R-3m RbYS2(10-11) on P63/mmc MoSe2(0001) / ML-r²SCAN+rVV10 with HSE06 band edges / valence offset (film less substrate): -0.28 eV
F-43m ZnS(110) on Fm-3m BaTe(100) / ML-r²SCAN+rVV10 with HSE06 band edges / valence offset (film less substrate): -1.05 eV
Pnnm OsSb$_2$(010)/Cmcm CaPtO$_3$(110) junction / ML-r²SCAN+rVV10 with HSE06 band edges / valence offset (film less substrate): 0.25 eV
Fm$\bar{3}$m KH(100)/Cc Ga$_2$Se$_3$(010) junction / ML-r²SCAN+rVV10 with HSE06 band edges / valence offset (film less substrate): -0.57 eV
C2/c SrAl$_4$O$_7$(100)/Fm$\bar{3}$m KBr(100) junction / ML-r²SCAN+rVV10 with HSE06 band edges / valence offset (film less substrate): -0.19 eV
I-42d CuAlS2(110) on Pnma YFeO3(100) / ML-r²SCAN+rVV10 with HSE06 band edges / valence offset (film less substrate): 1.90 eV
Pnma LaYO$_3$(100)/Pnma Bi$_2$S$_3$(100) junction / ML-r²SCAN+rVV10 with HSE06 band edges / valence offset (film less substrate): -1.19 eV
I-42m Cu2WS4(001) on Fd-3m Ge(100), fit 4 / ML-r²SCAN+rVV10 with HSE06 band edges / valence offset (film less substrate): -1.64 eV
Pnma LaYO$_3$(100)/I4/mmm Ca$_4$As$_2$O(001) junction / ML-r²SCAN+rVV10 with HSE06 band edges / valence offset (film less substrate): -3.08 eV
Fm$\bar{3}$m MgSe(100)/P4/nmm AgLaOS(001) junction / ML-r²SCAN+rVV10 with HSE06 band edges / valence offset (film less substrate): -0.74 eV
I4/mmm Ba2ZrS4(001) on I4/mmm Ba2ZnN2(001) / ML-r²SCAN+rVV10 with HSE06 band edges / valence offset (film less substrate): -1.34 eV
Fm-3m Rb2Te(110) on Pm-3m LaAlO3(110) / ML-r²SCAN+rVV10 with HSE06 band edges / valence offset (film less substrate): 1.97 eV